# Values estimated by a neural network for materials that may not exist

Within ML-DFT (r2SCAN), Al8MnY3 (#160) is found to have a total DOS at the Fermi energy of 0.40 per eV per atom.
Ba2FeO7Pt2 (#6) was studied in ML-r²SCAN+U and HSE06, where its highest thickness-shear piezoelectric coupling K² equals 4 %.
Ba4MnO12Sb3 (#229) was studied in ML-r²SCAN+U, where its Debye temp. equals 475 K.
BaCa2Pt7B2 (R-3m) was studied in ML-DFT (r2SCAN), where its density of states at the Fermi energy equals 0.19 per eV per atom.